Neural-network predictions (not calculations)

Calculations on amorphous Si23S77 with ML-HSE (remark: a learned potential made the glass) yield a predicted energy gap excluding band tails of 3.70 eV.
Calculations on amorphous Sn53Zn30Ge17 oxide with ML-r²SCAN+rVV10 (remark: a learned potential made the glass) yield a Young's modulus (Y) of 110 GPa.
With ML-r²SCAN+rVV10 with HSE06 band edges, we obtain for cubic SrSe(100) covered by cubic SrTe(100) a valence band discontinuity ΔE<sub>v</sub> (positive if higher in the film) of 0.65 eV.
With ML-r²SCAN, we obtain for YB3O6 (Ibam) an elastic shear modulus of 67 GPa.
Calculations on Cd1 P4 Se1 Tl4 (R3m, no. 160) with ML-r²SCAN yield an incompressibility of 48.1 GPa.
With ML-r²SCAN, we obtain for a (10-12)-oriented surface of HfB<sub>2</sub> (hafnium diboride) (P6<sub>3</sub>/mmc, no. 194) a vacuum work function of 4.01 eV.
Calculations on a (110)-oriented surface of Au3 Cu2 Li1 Ni1 Pd3 (Cmmm, no. 65) with an ML model of the study of adsorption in HSE06+D4 (starting from r²SCAN+rVV10's structures) yield a CO adsorption energy (HSE06+D4) of -1.79 eV.
With ML-r²SCAN, we obtain for Bi2 Fe2 O11 Ta2 (P-1, no. 2) (temp. 300 K) a phonon thermal conductivity of the isotopically pure crystal of 2.03 W m-1 K-1.
Calculations on the (Ba_Hg + Hg_Ba) defect complex in Ba4 Cs2 Hg1 S2 Se6 (I4/mmm, no. 139) (charge: 0) with ML-r²SCAN+rVV10 yield a ΔE for site exchange of a nearby atom pair of 2.30 eV.
With an ML model of a dielectric-dependent hybrid+SOC, we obtain for BaZr0.75Hf0.25O3/Sr0.5Pb0.5HfO3 on SrTiO3(001) (remark: this method failed a lab check) a valence band discontinuity ΔE<sub>v</sub> (positive if higher in the first layer) of -1.18 eV.
With ML-r²SCAN, we obtain for Al2 Ga2 Se3 Te1 Tl4 (R3m, no. 160) a ΔH<sub>f</sub> of -0.49 eV atom⁻¹.
Calculations on the (Pd_Mn + Mn_Pd) defect complex in Mn5 Pd3 (I4/mmm, no. 139) (charge: 0) with ML-r²SCAN yield a ΔE for site exchange of a nearby atom pair of 0.34 eV.
Calculations on Sn(100) on BaO-ended BaTiO3(001) (cubic perovskite structure) with ML-r²SCAN+rVV10 (remark: this method failed a lab check) yield a work of separation of 0.49 J/m2.
With ML-r²SCAN+rVV10, we obtain for the tetragonal Si<sub>3</sub>Ge(112) [diamond structure (110)]/tetragonal Ga<sub>2</sub>AsP(001) [zincblende (100)] interface (remark: this method failed a lab check) a work of separation of 2.06 J/m2.
Calculations on non-crystalline Ge<sub>16</sub>In<sub>8</sub>Ga<sub>47</sub>Te<sub>29</sub> with ML-r²SCAN+rVV10 (remark: a learned potential made the glass) yield an E<sub>form</sub> of -0.08 eV atom⁻¹.
With ML-r²SCAN+rVV10, we obtain for a Cu(111) contact to single-layer TiS<sub>3</sub> a W<sub>ad</sub> (unrelaxed) of 1.35 J/m2.
With ML-r²SCAN+rVV10, we obtain for C22H30NiS4 (P-1) an effective mass of holes of 10.8 mₑ.
Calculations on the Y<sub>x</sub>Bi<sub>1−x</sub>ScO<sub>3</sub> (x = 0.5)–YScO<sub>3</sub> heterointerface (substrate: AgNbO<sub>3</sub>(001)) with an ML model of a dielectric-dependent hybrid+SOC (remark: this method failed a lab check) yield a valence band discontinuity ΔE<sub>v</sub> (positive if higher in the first layer) of 0.91 eV.
Calculations on a vacant gallium site (Va<sub>Ga</sub>) in Al8 Ga1 In3 P12 (P1, no. 1) with ML-DD-RSH-CAM (remark: further charges may be stable) yield a donor level (+/0) above E<sub>v</sub> of 1.05 eV.
Calculations on Rh2CuZn6 (C2/m) with ML-r²SCAN yield an incompressibility of 147 GPa.
Calculations on the Pt<sub>7</sub>Cu/ZnO(10-10) interface with ML-r²SCAN with HSE06 band edges (remark: this method failed a lab check) yield an electron injection barrier of 0.55 eV.
With ML-r²SCAN, we obtain for a-SiO<sub>2</sub>/a-HfO<sub>2</sub> (oxide layer: 75% Lu + 25% Ga) (remark: a learned potential made the glass; this method failed a lab check; the HfO2 is largely crystalline) a shift in threshold voltage of -0.171 V.
Calculations on C<sub>8</sub>H<sub>5</sub>FO<sub>4</sub> (P2<sub>1</sub>/m, no. 11) with ML-r²SCAN+rVV10 yield a predicted band gap of 3.08 eV.
Calculations on a zirconium dopant on a scandium site (Zr<sub>Sc</sub>) in Sc<sub>2</sub>Si<sub>2</sub>O<sub>7</sub> (scandium pyrosilicate) (C2/m, no. 12) with ML-HSE (remark: further charges may be stable) yield a donor level (+/0) above E<sub>v</sub> of 5.44 eV.